Fm-3m Al (110)/C2 BaTi2O5 (001) / ML-r²SCAN+rVV10 (remark: this method failed a lab check) / interfacial work of separation: 0.93 J/m²
(110) Ba5O8 surface (#212) / ML-r²SCAN+U / γ_surf: 0.57 J/m²